Approximate values from a learned model for known or invented materials (not first-principles results).

- Zn2Al10GeAs2Se13 (P1): ML-r2SCAN estimated band gap 1.75 eV
- cubic HfMo2O8(100) surface (P213), from the bulk band edges: ML-HSE06 ionization energy 10.14 eV
- Ni2Si on ZnO(000-1): ML-r²SCAN with HSE06 band edges (remark: this method failed a lab check) electron barrier 0.09 eV
- silver bismuth indium selenide (AgBi2InSe5) (Cmc21): ML-HSE06 estimated band gap 1.32 eV
- CsW2O6F (C2): ML-HSE06 estimated band gap 4.16 eV
- WO(As2O7) (Pnma): ML-r²SCAN+rVV10 electron effective mass 1.29 electron masses
- gallium thorium hafnium nitride (GaTh2Hf3N3) (Cmcm), (110) surface plane: ML-r2SCAN work function 3.00 eV
- cubic NaBr(110)/cubic SnF3(100), fit 2: ML-r²SCAN+rVV10 with HSE06 band edges valence offset (film less substrate) 0.58 eV
- Ca4Y2MgZn2Ge7 (P6/mmm): ML-r2SCAN phonon-limited resistivity at 300 K 63 μΩ cm
- BaCaMg2P2F2 (P4/nmm): ML-r²SCAN0 estimated band gap 3.39 eV
- Si4ON4H2 (Cmc21): ML-r2SCAN (remark: without LO-TO splitting) highest zone-center phonon 2738 cm⁻¹
- a-TiO2-GeO2-ZrO2 (molar ratio 53:34:13): ML-r²SCAN with HSE06's shift (remark: a learned potential made the glass; this method failed a lab check) estimated Tauc gap 4.30 eV
- Ti10CoAs5 (I422), (001) surface: ML-r2SCAN work function 3.69 eV
- Ga2SbCl (I-42d), (110) surface: ML-r²SCAN+rVV10 surface energy 0.43 J/m²
- Ga0.75Al0.25As/Ge heterojunction grown on GaAs0.5P0.5(001): ML-HSE06+SOC (remark: this method failed a lab check) hole barrier from the first layer into the second -0.77 eV
- La2P4O13 (C2/c): ML-r2SCAN bulk modulus 67 GPa
- La3In2NiRuO7 (P4mm): ML-HSE06 estimated band gap 0.00 eV
- Rh2Sn on SiGe(001): ML-r²SCAN with HSE06 band edges (remark: this method failed a lab check) electron barrier 0.78 eV
- iron gallium selenide (FeGa2Se4) (P-42m), (100) surface plane: ML-r2SCAN ionization energy 5.48 eV
- chromium cobalt nickel oxide (Cr6Co5Ni10O24) (Immm): ML-r²SCAN+U (remark: without LO-TO splitting) highest zone-center phonon 661 cm⁻¹
- scandium platinum nitride (Sc2Pt2N) (R-3m), (0001) surface plane: ML-r2SCAN work function 4.38 eV
- Hf3Mg3Fe3Ge2Pt13 (R-3m): ML-r2SCAN plasma frequency 2.85 eV
- SrZr0.5Sn0.5O3/PbHfO3 on LaInO3(001): an ML model of a dielectric-dependent hybrid+SOC (remark: this method failed a lab check) electron barrier from the first layer into the second -1.75 eV
- Fm-3m TbAs(100) on Pnma BaSi2O5(100), fit 2: ML-r²SCAN+rVV10 with HSE06 band edges (remark: this method failed a lab check; 4f levels left out) electron barrier 2.90 eV